Calculated results with some random noise added

At the approximate hybrid DFT (HSE06) level, the (Sc_Si–Cl_C) defect complex in 4H-SiC (space group P63mc) shows an acceptor level (-1/0) above E_v of 2.73 eV.